## CsTh2As3 in P-6m2
ML-r²SCAN+rVV10 results
G: 27.2 GPa

## Rb2GaBiTe6 in C2/m, monoclinic
ML-r²SCAN+rVV10 results
G: 8.3 GPa